Estimates, from a fitted model

For each compound: ML-estimated electrical resistivity [μΩ cm]; ML-estimated enthalpy of formation from the elements [eV/atom]
Ti3P7: 90, -0.81
Ti4Te2O: 310, -1.35
Y2Ag3Ir (#194): 41, -0.38
Sr3Pd: 44, -0.36
R-3m GdGa4NiGe2: 51, -0.47
NaSn7 (#166): 45, -0.12
P4/mbm Ce2Zn2Pb: 140, -0.53
Sc5Ge4: 130, -0.94